A fitted model's guesses

zinc antimonide ZnSb2 (C2/c) by ML-r²SCAN and r²SCAN+rVV10 → highest polar longitudinal frequency 206 cm-1
C10H16CdCl2O4P4 (P-1) by ML-r²SCAN and r²SCAN+rVV10 → highest polar longitudinal frequency 3125 cm-1
YLuB2O6 (R-3) by ML-r²SCAN → highest polar longitudinal frequency 1384 cm-1
bismuth nitride BiN5 (Pnma) by ML-r²SCAN → highest polar longitudinal frequency 2046 cm-1
Ag2Tm2SrBaTe6 (P1) by ML-r²SCAN+rVV10 and r²SCAN → highest polar longitudinal frequency 168 cm-1
Li(NH3)I (Cmc21) by ML-r²SCAN+rVV10 and r²SCAN → highest polar longitudinal frequency 3636 cm-1
Mn3AsS4Cl (P63mc) by ML-r²SCAN → highest polar longitudinal frequency 367 cm-1
Ti3WO8 (P-1) by ML-r²SCAN+U and HSE06 → highest polar longitudinal frequency 814 cm-1
MgSiAsP (I212121) by ML-r²SCAN and HSE06 → highest polar longitudinal frequency 488 cm-1
CuInRbK7Sb4 (Ibam) by ML-r²SCAN+rVV10 and r²SCAN → highest polar longitudinal frequency 198 cm-1
MgZn2Cd6Te9 (Amm2) by ML-r²SCAN+rVV10 and r²SCAN → highest polar longitudinal frequency 264 cm-1
BrOF3 (P212121) by ML-r²SCAN+rVV10 and r²SCAN → highest polar longitudinal frequency 908 cm-1
Pr2GeO5 (C2/c) by ML-r²SCAN → highest polar longitudinal frequency 821 cm-1
gold aluminum telluride AuAlTe2 (Ibam) by ML-r²SCAN+rVV10 and r²SCAN → highest polar longitudinal frequency 347 cm-1
lanthanum tin titanium oxide La2SnTiO6 (P21/c) by ML-r²SCAN+U and HSE06 → highest polar longitudinal frequency 664 cm-1
BaZn2V2O8 (Pna21) by ML-r²SCAN → highest polar longitudinal frequency 955 cm-1
BaZn(CN2)2 (Pbca) by ML-r²SCAN+rVV10 and HSE06 → highest polar longitudinal frequency 2248 cm-1
GaAlCu2Te2Se2 (C2) by ML-r²SCAN and r²SCAN+rVV10 → highest polar longitudinal frequency 348 cm-1
LaN3OF8 (Immm) by ML-r²SCAN and r²SCAN+rVV10 → highest polar longitudinal frequency 2198 cm-1
CdFr2GeTe4 (I-42m) by ML-r²SCAN+rVV10 and r²SCAN → highest polar longitudinal frequency 224 cm-1
CdZnGe2P4 (I-4) by ML-r²SCAN and r²SCAN+rVV10 → highest polar longitudinal frequency 398 cm-1
cerium cobalt nickel oxide Ce2CoNiO6 (I4/mcm) by ML-r²SCAN+U and HSE06 → highest polar longitudinal frequency 670 cm-1
beryllium titanium oxide Be2TiO4 (P21/c) by ML-r²SCAN → highest polar longitudinal frequency 1041 cm-1
MoI2O8 (C2/m) by ML-r²SCAN+rVV10 and HSE06 → highest polar longitudinal frequency 948 cm-1
Ca3Mg2Zn7N8 (C2/c) by ML-r²SCAN → highest polar longitudinal frequency 657 cm-1
Cs2Se3O12Te (P63) by ML-r²SCAN → highest polar longitudinal frequency 958 cm-1
Pb2Ti2La2SeO12 (P-1) by ML-r²SCAN → highest polar longitudinal frequency 846 cm-1
C13H18O2 (P-1) by ML-r²SCAN → highest polar longitudinal frequency 3265 cm-1
CrHfAsO6 (P4/nbm) by ML-r²SCAN+U and HSE06 → highest polar longitudinal frequency 817 cm-1
indium tungsten oxide In2WO6 (P321) by ML-r²SCAN → highest polar longitudinal frequency 816 cm-1
strontium indium arsenide Sr3InAs3 (Pnma) by ML-r²SCAN and r²SCAN+rVV10 → highest polar longitudinal frequency 213 cm-1
scandium palladium oxide Sc3PdO6 (Cmc21) by ML-r²SCAN → highest polar longitudinal frequency 707 cm-1